{"compound": "Nb6Ga3N2", "space_group": "P-31m", "method": "ML-r2SCAN meta-GGA", "real permittivity ε′ at 633 nm": 3.4}
{"compound": "rhombohedral Ni4CuAl", "space_group": "No. 160", "method": "ML-r2SCAN meta-GGA", "longitudinal sound velocity [km/s]": 6.10}